Estimates, from a fitted model

ML-estimated melting point T_m [K]:
FeI3: 620
CuYPdSe3: 1300
Os3O7Br4: 700
Tl2MoCl6: 740
Ca2EuAsSe6: 1100
Ir2P2Se7: 1100
hexagonal La16Pt13 (P-62m): 1600
CdSb2O4: 1000
Na5Bi8: 620
Ga2.98O3.96Te0.04: 1800
HfNb2: 2100
TmHf4: 2200
Ce5Sb3: 2000
Cl7Cu2K3: 660
orthorhombic Eu2Mn (Pnma): 920
Tl2Ge(SbS3)2: 780
Ni7Ru3: 1600
Cu2P: 1200
K3MnTl3S4: 920
Cr11Sb8: 1300
Sm4Eu2Tm6Mn3S20: 1700
In8S11.3Se3.7: 1100
LaCo2I3Br4: 750
TaN3: 1600